{"formula": "gallium tantalum nitride (GaTaN2)", "sg": "R3m, no. 160", "case": "(11-20)-oriented surface, from the bulk band edges", "xc": "ML-r²SCAN", "ionization potential (IP) [eV]": 4.0}
{"formula": "calcium bismuth iodide (Ca5Bi2I4)", "sg": "P2/m, no. 10", "case": "(2 1 1)-oriented surface, from the bulk band edges", "xc": "ML-r2SCAN+rVV10", "ionization potential (IP) [eV]": 4.0}